Surrogate-model predictions

ML-HSE06 hybrid DFT run on quartz-type GeO₂, defect pair of Cu at an interstitial site and K at an interstitial site finished: pair binding energy for Fermi level at the host's own trapped hole's level (positive = bound) = -0.98 eV
surrogate HSE06 hybrid DFT run on α-quartz SiO₂ (space group #154), defect pair of a C-on-O substitution and Li at an interstitial site finished: pair binding energy for neutral defects (positive = bound) = 4.11 eV